Estimates for ideal, clean interfaces

NiAl (110) on a TiO₂ (110) (rutile type) substrate was studied in ML-predicted r2SCAN+rVV10 (remark: this method failed a lab check: a work of adhesion's change between two substrates), where its work of separation (WoS) equals 1.3 J m⁻².